Estimates, from a fitted model

# ML-estimated band gap [electron-volts]; ML-estimated T_m [K]; ML-estimated bulk modulus K [gigapascals]; ML-estimated heat of formation [eV/atom]
Tc<sub>1.4</sub>Re<sub>0.6</sub>O<sub>7</sub>: 2.61, 575, 23.0, -1.4
InNa0.25H0.75O2: 3.77, 1490, 108, -1.7
Li<sub>3</sub>WClO<sub>4</sub>: 5.19, 1090, 40.5, -2.3
Li<sub>2</sub>KSb: 1.49, 1066, 21.3, -0.64
BaSe<sub>0.5</sub>S<sub>0.5</sub>O<sub>4</sub>: 5.78, 1207, 54, -2.3
InAgOs<sub>2</sub>Se<sub>6</sub>: 0.63, 1254, 75, -0.35
Y<sub>2</sub>W<sub>4</sub>O<sub>11</sub>: 0.94, 1982, 168, -2.6
AgRb<sub>2</sub>Sb: 1.38, 852, 16.0, -0.41